Estimates for ideal, clean interfaces

| crystal | theory | remark | work of separation [J/m²] |
|---|---|---|---|
| monoclinic Cu2GeS3(010) with a cubic Pd(111) overlayer | ML-estimated r²SCAN+rVV10 | this method failed a lab check: work of separation | 2.06 |
| tetragonal ZnGeP2(101) with an orthorhombic Sr3Sn2O7(100) overlayer | ML-estimated r²SCAN+rVV10 | - | 0.79 |
| Pd(111)/Ta-ended TaN(0001) (ε-TaN structure) interface | ML-estimated r²SCAN+rVV10 | this method has passed no lab check, and failed one on pairs that react | 5.67 |
| orthorhombic ZrSi2(010) with a rhombohedral PtCoO2(0001) overlayer | ML-estimated r²SCAN+rVV10 | - | 6.18 |
| tetragonal Zr2Ni(101) with a cubic ThGe(100) overlayer | ML-estimated r²SCAN+rVV10 | - | 2.41 |
| hexagonal PdTe(10-10) with a cubic ThRh3(111) overlayer | ML-estimated r²SCAN+rVV10 | - | 2.48 |
| P63/mmc Tm(0001) on I4/mmm In(001) | ML-estimated r²SCAN+rVV10 | - | 2.41 |
| cubic CdTe(110) with a tetragonal TiSb2(101) overlayer | ML-estimated r²SCAN+rVV10 | this method failed a lab check: work of separation | 0.7 |
| I4/m Ti5Se4(100) on Pm-3m PaIr3(110) | ML-estimated r²SCAN+rVV10 | - | 2.65 |
| trigonal ZrS2(0001) with a tetragonal Hf2Ge(101) overlayer | ML-estimated r²SCAN+rVV10 | this method failed a lab check: work of separation | 1.24 |
| tetragonal V8N(110) with a hexagonal TiB2(10-12) overlayer | ML-estimated r²SCAN+rVV10 | - | 6.53 |
| cubic InAs(110) with a tetragonal InGaAs2(112) [zincblende (110)] overlayer | ML-estimated r²SCAN+rVV10 | - | 1.4 |
| cubic TlCl(110) with a cubic PdGa(100) overlayer | ML-estimated r²SCAN+rVV10 | this method failed a lab check: work of separation | 0.64 |
| tetragonal AgGaTe2(101) with an orthorhombic WP2(111) overlayer | ML-estimated r²SCAN+rVV10 | this method failed a lab check: work of separation | 1.18 |
| cubic TiRu(100) with a cubic Pt(111) overlayer | ML-estimated r²SCAN+rVV10 | - | 5.89 |
| C2/m In2Ge2O7(010) on P-3m1 SnS2(0001) | ML-estimated r²SCAN+rVV10 | - | 0.34 |
| tetragonal TaO2(100) with an orthorhombic Pd2B(110) overlayer | ML-estimated r²SCAN+rVV10 | - | 0.95 |
| rhombohedral CuFeO2(01-12) with a cubic Ta(110) overlayer | ML-estimated r²SCAN+rVV10 | this method failed a lab check: work of separation | 3.01 |
| hexagonal Tc(0001) with an orthorhombic IrGe(101) overlayer | ML-estimated r²SCAN+rVV10 | - | 3.91 |
| V(110)/MoSi-ended Mo3Si(001) (A15 structure) interface | ML-estimated r²SCAN+rVV10 | this method has passed no lab check, and failed one on pairs that react | 5 |
| cubic Ta(100) with a tetragonal TiH2(101) overlayer | ML-estimated r²SCAN+rVV10 | - | 3.28 |
| tetragonal CoPt(101) with a hexagonal Os(10-10) overlayer | ML-estimated r²SCAN+rVV10 | - | 4.41 |
| orthorhombic BiNbO4(010) with a cubic Ni(100) overlayer | ML-estimated r²SCAN+rVV10 | this method failed a lab check: work of separation | 0.73 |
| monoclinic BiVO4(11-1) with an orthorhombic HfGe2(010) overlayer | ML-estimated r²SCAN+rVV10 | this method failed a lab check: work of separation | 1.47 |
| cubic LiF(100) with a cubic AgBr(100) overlayer | ML-estimated r²SCAN+rVV10 | - | 0.3 |
| Os(0001)/NiSi2(111) (fluorite structure) interface | ML-estimated r²SCAN+rVV10 | this method has passed no lab check, and failed one on pairs that react | 4.16 |
| cubic Cu15Si4(100) with a cubic ZrRu(110) overlayer | ML-estimated r²SCAN+rVV10 | - | 3.82 |
| P63/mmc Co(0001) on Pm-3m TbMg(100) | ML-estimated r²SCAN+rVV10 | - | 3.29 |
| P63/mmc Cd(10-10) on C2/c V2Se9(110) | ML-estimated r²SCAN+rVV10 | this method failed a lab check: work of separation | 0.86 |
| Fm-3m Al(100) on P63/mmc Dy(10-11) | ML-estimated r²SCAN+rVV10 | - | 2.5 |
| orthorhombic ZrGe(010) with a hexagonal Ti(10-11) overlayer | ML-estimated r²SCAN+rVV10 | - | 3.61 |
| P42/nmc ZrO2(100) on Ia-3 Dy2O3(110) | ML-estimated r²SCAN+rVV10 | - | 3.14 |